Estimated by a model fitted to DFT

surrogate r2SCAN+rVV10 run on film of tetragonal AcOCl(001) on matlockite-type BaHCl(101) finished: work of separation (WoS) = 0.64 J m-2
surrogate r2SCAN+rVV10 run on film of hexagonal VB₂(101̄1) on hexagonal MoS₂(0001) (remark: this method failed a lab check: work of separation) finished: work of separation (WoS) = 0.54 J m-2
surrogate r2SCAN+rVV10 run on film of tetragonal Ta₃B₂(111) on hexagonal PdTe(101̄0) finished: work of separation (WoS) = 2.68 J m-2
surrogate r2SCAN+rVV10 run on film of trigonal SrMg₂Sb₂(0001) on tetragonal LaCuOSe(101) finished: work of separation (WoS) = 0.88 J m-2
surrogate r2SCAN+rVV10 run on film of cubic TaC(100) on tetragonal Ti₅Se₄(110) finished: work of separation (WoS) = 1.16 J m-2
surrogate r2SCAN+rVV10 run on film of hexagonal Pt₂B(0001) on trigonal ZrTe₂(0001) finished: work of separation (WoS) = 1.25 J m-2
surrogate r2SCAN+rVV10 run on film of half-Heusler LiAlSi(100) on tetragonal BaZrN₂(001) finished: work of separation (WoS) = 2.01 J m-2
surrogate r2SCAN+rVV10 run on film of low-BaSi₂O₅(100) on cubic RbHgF₃(100) finished: work of separation (WoS) = 1.13 J m-2
surrogate r2SCAN+rVV10 run on film of cubic LaRu₂(111) on B1 HoS(100) finished: work of separation (WoS) = 1.69 J m-2
surrogate r2SCAN+rVV10 run on film of monoclinic Pd₇Se₂(001) on hexagonal Zr₅Si₃(101̄0) finished: work of separation (WoS) = 4 J m-2
surrogate r2SCAN+rVV10 run on film of cubic antiperovskite Sr₃BiN(110) on skutterudite IrSb₃(110) finished: work of separation (WoS) = 1.45 J m-2
surrogate r2SCAN+rVV10 run on film of cubic ScSb(100) on cubic LaSn₃(100) finished: work of separation (WoS) = 1.11 J m-2
surrogate r2SCAN+rVV10 run on film of cubic Ni₃Ge(110) on rhombohedral BaTiF₆(011̄2) (remark: this method failed a lab check: work of separation) finished: work of separation (WoS) = 0.81 J m-2
surrogate r2SCAN+rVV10 run on film of C11b TaNi₂(110) on hexagonal LaGa₂(0001) finished: work of separation (WoS) = 3.64 J m-2
surrogate r2SCAN+rVV10 run on film of hexagonal Re(0001) on B2 NdHg(100) finished: work of separation (WoS) = 3.18 J m-2
surrogate r2SCAN+rVV10 run on film of orthorhombic Ti₆Ge₅(011) on C11b TaNi₂(110) finished: work of separation (WoS) = 3.59 J m-2
surrogate r2SCAN+rVV10 run on film of cubic YMg(110) on defect chalcopyrite ZnAl₂Se₄(100) (remark: this method failed a lab check: work of separation) finished: work of separation (WoS) = 1.45 J m-2
surrogate r2SCAN+rVV10 run on film of cubic PrH₂(110) on hexagonal TaSi₂(101̄0) finished: work of separation (WoS) = 2.38 J m-2
surrogate r2SCAN+rVV10 run on Cmcm YSi(111) on Fm-3m Pd(110) finished: work of separation (WoS) = 3.94 J m-2
surrogate r2SCAN+rVV10 run on film of cubic La(110) on orthorhombic YSi(001) finished: work of separation (WoS) = 2.07 J m-2
surrogate r2SCAN+rVV10 run on film of fcc Cu(110) on rhombohedral HgIn(101̄4) finished: work of separation (WoS) = 2.18 J m-2
surrogate r2SCAN+rVV10 run on film of B1 HoS(100) on tetragonal PdSe(001) (remark: this method failed a lab check: work of separation) finished: work of separation (WoS) = 1.66 J m-2
surrogate r2SCAN+rVV10 run on film of cubic LaPd₃(111) on trigonal Er₂O₂Se(0001) (remark: this method failed a lab check: work of separation) finished: work of separation (WoS) = 1.21 J m-2
surrogate r2SCAN+rVV10 run on film of cubic RbH(100) on stannite-type Cu₂CdGeTe₄(001) finished: work of separation (WoS) = 0.73 J m-2
surrogate r2SCAN+rVV10 run on film of trigonal IrGe₄(0001) on hexagonal Nb₂GaC(0001) finished: work of separation (WoS) = 4.23 J m-2
surrogate r2SCAN+rVV10 run on Fm-3m Co2MnSn(100) on P63/mmc AgAlO2(10-10) (remark: this method failed a lab check: work of separation) finished: work of separation (WoS) = 2.13 J m-2
surrogate r2SCAN+rVV10 run on film of cubic YbHg(100) on cubic TiRu(111) finished: work of separation (WoS) = 2.97 J m-2
surrogate r2SCAN+rVV10 run on film of cubic TbHg(100) on cubic spinel ZnAl₂S₄(100) (remark: this method failed a lab check: work of separation) finished: work of separation (WoS) = 3 J m-2
surrogate r2SCAN+rVV10 run on film of hexagonal Nb₂AlC(0001) on inverse perovskite Ti₃InN(111) finished: work of separation (WoS) = 5.21 J m-2
surrogate r2SCAN+rVV10 run on NiAl(110)/α-cristobalite-type SiO₂(001) (remark: this method failed a lab check: a work of adhesion's change between two substrates) finished: interfacial cleavage energy = 2.02 J m-2
surrogate r2SCAN+rVV10 run on P63mc MoN(11-20) on P63/mmc RhTe(10-10) finished: work of separation (WoS) = 1.56 J m-2
surrogate r2SCAN+rVV10 run on film of cubic GaAs(110) on tetragonal Ga₂AsP(112) [zincblende (110)] finished: work of separation (WoS) = 1.83 J m-2